Surrogate-model predictions

Q: What does surrogate r2SCAN+rVV10 give for Cmcm ScGe(010) on I4/mmm Dy2O2Te(101) (remark: this method failed a lab check: work of separation)?
A: The work of interfacial separation is 1.25 J m⁻².

Q: What does surrogate r2SCAN+rVV10 give for a Sb(0001) (R-3m)/CsO(010) (Immm) junction (remark: this method failed a lab check: work of separation)?
A: The work of interfacial separation is 0.43 J m⁻².

Q: What does surrogate r2SCAN+rVV10 give for a Pt2B(10-10) (P6_3/mmc)/Hf2S(0001) (P6_3/mmc) junction?
A: The work of interfacial separation is 5.24 J m⁻².

Q: What does surrogate r2SCAN+rVV10 give for a PtSi(100) (Pnma)/Ni3S2(10-11) (R32) junction?
A: The work of interfacial separation is 1.65 J m⁻².

Task: estimate the surrogate r2SCAN+rVV10 result for C-terminated WC(0001) (tungsten carbide structure) covered by Ta(110) (remark: this method has passed no lab check, and failed one on pairs that react).
Answer: work of separation (WoS) 8.33 J m⁻²

Task: estimate the surrogate r2SCAN+rVV10 result for an AlB2(10-11) (P6/mmm)/Ag(111) (Fm-3m) junction.
Answer: work of interfacial separation 1.78 J m⁻²

Q: What does surrogate r2SCAN+rVV10 give for Fm-3m PrN(100) on P4/nmm BiOF(001)?
A: The work of interfacial separation is 1.13 J m⁻².

Q: What does surrogate r2SCAN+rVV10 give for Cmcm Y3Ge4(001) on Pnnm Pd2B(101)?
A: The work of interfacial separation is 2.56 J m⁻².

Q: What does surrogate r2SCAN+rVV10 give for a Ni3P(100) (I-4)/NdSe(100) (Fm-3m) junction?
A: The work of interfacial separation is 2.4 J m⁻².

Q: What does surrogate r2SCAN+rVV10 give for P-6m2 LiPd(0001) on Pm-3m ScF3(100) (remark: this method failed a lab check: work of separation)?
A: The work of interfacial separation is 1.13 J m⁻².

Task: estimate the surrogate r2SCAN+rVV10 result for P4/nmm BaZrN2(001) on Fm-3m AgBr(100).
Answer: work of interfacial separation 1 J m⁻²

Q: What does surrogate r2SCAN+rVV10 give for a Ti2GaN(0001) (P6_3/mmc)/BaI2(001) (Pnma) junction (remark: this method failed a lab check: work of separation)?
A: The work of interfacial separation is 0.94 J m⁻².

Task: estimate the surrogate r2SCAN+rVV10 result for a TaAs2(10-1) (C2/m)/Ca(111) (Fm-3m) junction.
Answer: work of interfacial separation 2.3 J m⁻²

Task: estimate the surrogate r2SCAN+rVV10 result for a Ti(10-11) (P6_3/mmc)/Nb3Sn(100) (Pm-3n) junction.
Answer: work of interfacial separation 4.28 J m⁻²

Task: estimate the surrogate r2SCAN+rVV10 result for C2/m Ni3Sn4(20-1) on C2 Ni5Ge3(100).
Answer: work of interfacial separation 2.76 J m⁻²

Task: estimate the surrogate r2SCAN+rVV10 result for Fm-3m ZrN(100) on I4/mmm Na2HgO2(110) (remark: this method failed a lab check: work of separation).
Answer: work of interfacial separation 3.03 J m⁻²